In0.125Al0.25Ga0.625As0.5625Sb0.4375/In0.375Ga0.625As0.3125P0.6875 on InP(110) by ML-HSE06 with spin–orbit coupling (remark: this method failed a lab check) => conduction band offset of In0.375Ga0.625As0.3125P0.6875 with respect to In0.125Al0.25Ga0.625As0.5625Sb0.4375 -0.43 eV
interface of GaAs0.375Sb0.625 with AlP on a (001) InP substrate by ML-HSE06 with spin–orbit coupling (remark: this method failed a lab check) => conduction band offset of AlP with respect to GaAs0.375Sb0.625 -0.33 eV
amorphous Ga59Si28In13 oxide by ML-r²SCAN+rVV10 (remark: a learned potential made the glass) => ΔE_form -2.25 eV per atom
Tl3P11 (space group Cm, no. 8) by ML-r²SCAN, quasi-harmonic to first order => r2SCAN-calculated average linear thermal expansivity at room temperature 16.3 ppm/°C